ML estimates

Q: What does an ML model of a dielectric-dependent hybrid+SOC give for Ba0.5Sr0.5Hf0.5Sn0.5O3/LaScO3 on LaYO3(001) (remark: this method failed a lab check)?
A: The hole barrier from the first layer into the second is -0.52 eV.

Q: What does ML-r2SCAN+rVV10 give for a RuB2(001)/cubic CdSe(100) stack (remark: this method failed a lab check)?
A: The work of separation is 1.68 J/m².

Q: What does ML-DFT (r2SCAN) give for the (311) surface of Ga2Ti2O7 (space group Fd-3m, #227)?
A: The ionization potential is 7.19 eV.

Task: estimate the ML-DFT (r2SCAN) result for the interface between Ni3Pb and a-ZrO2 (remark: a learned potential made the glass; this method failed a lab check).
Answer: effective work function 4.22 eV

Q: What does ML-r2SCAN+rVV10 give for the (211) surface of Li7MgCu4Ge3Si (space group P-43m, #215)?
A: The surface energy is 1.16 J/m².

Q: What does ML-r2SCAN+rVV10 give for (GeO2)0.52(TiO2)0.48 glass (remark: a learned potential made the glass)?
A: The density is 3.83 g/cm³.

Task: estimate the ML-hybrid DFT (HSE06) result for Zn2Ga4SiP4S4 (space group P21).
Answer: estimated band gap 2.74 eV

Task: estimate the ML-RPBE result for the (010) surface of Cu2As4O13 (space group P-1, #2).
Answer: adsorption energy of CH3 by RPBE -0.07 eV

Task: estimate the ML-DFT (r2SCAN) result for the (113) surface of CoRh3Ir12 (space group P4/mmm, #123).
Answer: surface energy 2.64 J/m²

Task: estimate the ML-DFT (r2SCAN) result for a neutral Pd vacancy in Au6Pd7Al16 (space group Fm-3m, #225) (Pd-rich).
Answer: defect formation energy 1.71 eV

Q: What does ML-hybrid DFT (HSE06) give for Sc6CO2N2 (space group Pmmm)?
A: The estimated band gap is 0.00 eV.

Task: estimate the ML-r2SCAN+rVV10 result for C46Si35H19 glass (density 3.063 g/cm³) (remark: a learned potential made the glass).
Answer: formation energy 0.12 eV/atom

Q: What does ML-DFT (r2SCAN) give for YFe2SiC (space group Cmcm)?
A: The plasma frequency is 2.11 eV.

Task: estimate the ML-DFT (r2SCAN) result for the (010) surface of Ba3YAl8NiPd3 (space group Cmcm).
Answer: work function 1.84 eV

Task: estimate the ML-DFT (r2SCAN) result for the (11-2) surface of Zn3(AsO4)2 (space group C2/c, #15) (from the bulk band edges).
Answer: ionization potential 8.15 eV

Q: What does ML-DFT (r2SCAN) give for TiVFe2Ru2Rh2 (space group F-43m, #216)?
A: The plasma frequency is 3.10 eV.

Q: What does ML-hybrid DFT (HSE06) give for Rb2CdZn2S4 (space group C2/m, #12)?
A: The estimated band gap is 2.91 eV.

Task: estimate the ML-r2SCAN+U result for the (0001) surface of ScRhO3 (space group R-3).
Answer: surface energy 1.53 J/m²

Task: estimate the ML-r2SCAN+rVV10 result for the Pb(001)/GaPO4(01−12) interface (remark: this method failed a lab check).
Answer: work of separation 0.46 J/m²

Task: estimate the ML-r2SCAN, quasi-harmonic to first order result for Sc11Ga3Fe7Pt15 (space group Pmmm, #47).
Answer: mean linear thermal expansion at 300 K by r2SCAN 10.3 10⁻⁶/K

Task: estimate the ML model of an optimally tuned hybrid with spin-orbit coupling result for FrPS3 (space group C2/m, #12).
Answer: estimated band gap 4.36 eV

Q: What does ML-HSE06+SOC give for the interface of Al0.75Ga0.25P0.8125Sb0.1875 with In0.8125Al0.1875As on Ge(001) (remark: this method failed a lab check)?
A: The hole barrier from the first layer into the second is -0.46 eV.

Q: What does ML-hybrid DFT (HSE06) give for LiI (space group Cmcm, #63)?
A: The estimated band gap is 5.24 eV.

Task: estimate the ML-r2SCAN+rVV10 with HSE06 band edges result for FeSi(100) with an Y2BiO2(001) overlayer (remark: this method failed a lab check).
Answer: electron barrier 0.72 eV